Estimates for ideal, clean interfaces

| Compound | Functional | Remark | Result |
|---|---|---|---|
| palladium(001)/tungsten monoboride (110) | ML-predicted r²SCAN+rVV10 | this method has passed no lab check, and failed one on pairs that react | work of interfacial separation per unit area 4.1 J/m^2 |
| cubic SrTl(111)/P-Ti3AlC(111) | ML-predicted r²SCAN+rVV10 | - | interface separation energy 2.4 J/m^2 |
| Cmcm ZrSi(001) on Pm-3m PrCd(100) | ML-predicted r²SCAN+rVV10 | - | interface separation energy 2.2 J/m^2 |
| rhombohedral Ti8C5(0001)/cubic Laves phase LuIr2(111) | ML-predicted r²SCAN+rVV10 | - | interface separation energy 5.6 J/m^2 |
| lead(111)/tungsten dioxide (100) | ML-predicted r²SCAN+rVV10 | this method has passed no lab check, and failed one on pairs that react | work of interfacial separation per unit area 0.8 J/m^2 |
| cubic yttrium phosphide (100)/Cu3Au-type VIr3(100) | ML-predicted r²SCAN+rVV10 | - | interface separation energy 3.2 J/m^2 |
| orthorhombic lead chloride (001)/monoclinic bismuth vanadate (010) | ML-predicted r²SCAN+rVV10 | - | interface separation energy 0.4 J/m^2 |
| Pna21 BiInO3(100) on Fm-3m Ba2MgWO6(110) | ML-predicted r²SCAN+rVV10 | - | interface separation energy 1.4 J/m^2 |
| cubic zinc sulfide (111)A/trigonal GST(0001) | ML-predicted r²SCAN+rVV10 | - | interface separation energy 0.3 J/m^2 |
| Cmcm LaRh(111) on Pm-3m Ti3AlN(110) | ML-predicted r²SCAN+rVV10 | - | interface separation energy 3.2 J/m^2 |
| tetragonal copper dialuminide (110)/cubic iridium(110) | ML-predicted r²SCAN+rVV10 | - | interface separation energy 5.5 J/m^2 |
| I41/amd Sn(100) on P-4m2 InGaP2(100) [zincblende (110)] | ML-predicted r²SCAN+rVV10 | this method failed a lab check: work of separation | interface separation energy 0.8 J/m^2 |